ML estimates for possibly hypothetical materials:

ML-HSE06 gives ytterbium at the lithium position in Li3NaSiO4 (I41/a, no. 88) (remark: further charges may be stable) a transition level ε(+1/0) measured from the VBM of 5.95 eV.